Surrogate-model predictions

crystal; theory; remark; W_sep [J/m²]
Pm(0001) [P6₃/mmc]/CuGaS₂(101) [I-42d] interface; ML-predicted r²SCAN+rVV10; this method failed a lab check: work of separation; 2.6